Calculated results with some random noise added

monoclinic HfO2 (P21/c), substitutional Ba on the Hf sublattice paired with Nb at a Hf site / approximate HSE06 / reaction energy gain for Ba_Hf(-2) + Nb_Hf(0) → Ba_Hf–Nb_Hf(-2) 0.15 eV